Properties predicted by machine learning for materials that may not exist

crystal  symmetry  case  method  ionisation energy [eV]
Li$_{2}$GeTe$_{2}$S (1 0 0)  Cmc2$_{1}$  from the bulk band edges  ML-r2SCAN+rVV10  5.33
CaLaCuSe$_{2}$S (0 1 0)  Cmcm  from the bulk band edges  ML-HSE06  4.34